Approximate values from a learned model for known or invented materials (not calculations)

Ba2SrB6O12 in R-3c, (10-14) surface | ML-DFT (r2SCAN) | predicted surface gap: 4.65 eV
ZnSnO3(10-11) in R-3, No. 148 | ML-DFT (r2SCAN) | predicted surface gap: 1.72 eV
SrBiO2F in P21/m, (001) surface | ML-DFT (r2SCAN) | predicted surface gap: 3.07 eV
Sr2LaInSe4 in P2/m, (010) surface | ML-r2SCAN+rVV10 | predicted surface gap: 0.28 eV
Lu2Sc6ZnSe13(100) in Pnma, No. 62 | ML-DFT (r2SCAN) | predicted surface gap: 1.23 eV
ThO2 in Fm-3m, (111) surface | ML-DFT (r2SCAN) | predicted surface gap: 4.79 eV
C2H7GdO8Se(01-1) in P-1, No. 2 | ML-r2SCAN+rVV10 | predicted surface gap: 4.74 eV
CuRe2O8(110) in C2/m, No. 12 | ML-r2SCAN+U+rVV10 | predicted surface gap: 1.18 eV